Estimated by a model fitted to DFT

According to estimated r2SCAN+rVV10, Pm-3m Po(100) grown on I4/mmm Mn2Au(001) has a work of separation of 2.07 J/m².
According to estimated r2SCAN+rVV10, Fd-3m LaNi2(110) on P4132 Ta3Al2C(110) has a work of separation of 3.83 J/m².
According to estimated r2SCAN+rVV10, R-3m RbHoSe2(10-14) grown on I-42d CuGaS2(110) has a work of separation of 0.48 J/m².
At the estimated r2SCAN+rVV10 level, P63/mmc Zr(0001) grown on P-6m2 WC(10-10) shows a work of separation of 5.48 J/m².
At the estimated r2SCAN+rVV10 level, P4/nmm TmOI(001) on F-43m CdTe(110) shows a work of separation of 0.18 J/m².
At the estimated r2SCAN+rVV10 level, Pm-3m CuAu3(100) on Cmce KO(111) (remark: this method failed a lab check: work of separation) shows a work of separation of 0.59 J/m².
According to estimated r2SCAN+rVV10, P42/nmc Nb4O5(201) grown on P63mc CdBr2(0001) [4H polytype] (remark: this method failed a lab check: work of separation) has a work of separation of 0.45 J/m².
At the estimated r2SCAN+rVV10 level, the CuPd(110)/BaWO4(101) interface (remark: this method failed a lab check: a work of adhesion's change between two substrates) shows a work of separation of 0.64 J/m².